Surrogate-model predictions for real and hypothetical materials.

At the ML-r2SCAN+rVV10 level, the (105) facet of CuNi$_6$WS$_{13}$ (space group #107) shows a surface energy σ of 0.7 J m-2.
According to ML-r2SCAN+D4, the (110) facet of Li$_2$BaI$_4$ (space group #97) has a surface energy σ of 0.2 J m-2.